Calculated results with some random noise added

m-ZrO₂, vacancy–vacancy defect pair (V_O–V_O) | approximate HSE06 hybrid DFT | (4+/3+) charge transition level above the VBM: 3.72 eV
cubic In₂O₃, N–W defect pair (N_O–W_In) | approximate HSE06 hybrid DFT | binding energy of the complex (N_O¹⁺ + W_In³⁺ ⇌ (N_O–W_In)⁴⁺, > 0 is attractive): -0.1 eV
GaN, Sc–vacancy defect pair (Sc_Ga–V_Ga) | approximate HSE06 hybrid DFT (remark: Sc_Ga–v_Ga can rearrange into a lower defect) | (1+/0) charge transition level above the VBM: 0.99 eV
zinc-blende GaAs (space group F-43m), In on Ga's site next to Sn on Ga's site | approximate HSE06 hybrid DFT | binding energy of the complex (In_Ga⁰ + Sn_Ga¹⁺ ⇌ (In_Ga–Sn_Ga)¹⁺, > 0 is attractive): -0.13 eV